Surrogate-model predictions

ML-estimated r²SCAN+rVV10 run on β-MoTe₂(001) on an ErSb(100) substrate finished: ideal work of separation (W_sep) = 0.5 J/m2
ML-estimated r²SCAN+rVV10 run on NiSb(0001) on a Co₂MnAl(111) substrate finished: ideal work of separation (W_sep) = 4.8 J/m2
ML-estimated r²SCAN+rVV10 run on Pb(001)/Ta-terminated tungsten carbide-structured TaN(0001) (remark: this method has passed no lab check, and failed one on pairs that react) finished: separation work = 2.7 J/m2
ML-estimated r²SCAN+rVV10 run on Au(111) on a cubic CuI(100) substrate (remark: this method failed a lab check: work of separation) finished: ideal work of separation (W_sep) = 0.8 J/m2